Machine-learning estimates, not calculations

* HfO2 (space group Pca2_1), W–Y defect pair (W(Hf)–Y(Hf)): ML-HSE06 (remark: shallow levels aren't counted) E_CBM - E(−/0) 2.4 eV
* beta-Si3N4 (space group P63/m), Fe on Si's site next to P on Si's site: estimated HSE06 (remark: shallow levels aren't counted) E_CBM - E(−/0) 2.63 eV